Machine-learning estimates, not calculations

According to surrogate HSE06, a nearest-neighbor pair of antimony replacing a silicon atom and aluminum replacing a silicon atom in 4H-SiC has a neutral binding energy of 3.39 eV.